Estimates for ideal, clean interfaces

{"compound": "Fm-3m Au(111) on Fm-3m Ar(110)", "method": "surrogate r²SCAN+rVV10", "remark": "this method failed a lab check: work of separation", "W_sep [J/m2]": 0.23}